# Predictions of a model fitted to DFT (not first-principles results)

| Compound | Space group | Theory | Degree of spin polarization of the current [%] |
|---|---|---|---|
| Ba2CoNiO6 | I4/mmm | ML-r2SCAN+U | 61 |
| YZr2MnTe7 | No. 221 | ML-r2SCAN+rVV10 | 17 |
| Mn3RuPt3Rh16Au | No. 216 | ML-DFT (r2SCAN) | 4 |
| La2NiAu3Si4 | P-4m2 | ML-DFT (r2SCAN) | 11 |
| Ti5Fe6Sb | No. 71 | ML-DFT (r2SCAN) | 52 |
| MgMn5Ge6Rh10Au | No. 65 | ML-DFT (r2SCAN) | 36 |
| ScWMoB6 | No. 156 | ML-DFT (r2SCAN) | -10 |
| Ba4Sr4Ti3Fe3Rh2O24 | R3 | ML-DFT (r2SCAN) | -23 |
| Ni13P3H8 | No. 166 | ML-DFT (r2SCAN) | 10 |
| TaCoNiZn | F-43m | ML-DFT (r2SCAN) | 93 |
| Sr6La4Co2SeN4 | R-3 | ML-r2SCAN+rVV10 | 8 |
| LaNi4Ga6 | No. 187 | ML-DFT (r2SCAN) | 14 |
| Gd5As2 | C2/c | ML-DFT (r2SCAN) | 18 |
| La5V3O7Se6 | No. 8 | ML-r2SCAN+U | 100 |
| Ni2AuZn8 | No. 12 | ML-DFT (r2SCAN) | 32 |
| ZnMnCrTe4 | Imma | ML-DFT (r2SCAN) | 92 |
| Cu6CoHgS8 | No. 147 | ML-DFT (r2SCAN) | 25 |
| Ba5Be2Cr5Si4 | No. 12 | ML-DFT (r2SCAN) | 2 |
| HfZrMn4 | P63mc | ML-DFT (r2SCAN) | 20 |
| La6IrAs2 | P-62m | ML-r2SCAN+rVV10 | 7 |
| YTi4Fe5 | No. 123 | ML-DFT (r2SCAN) | 38 |
| RuPd8Ag2 | No. 12 | ML-DFT (r2SCAN) | 24 |
| Ti4WCo3 | No. 123 | ML-DFT (r2SCAN) | 21 |
| Cu2NiGe | I4/mmm | ML-DFT (r2SCAN) | 27 |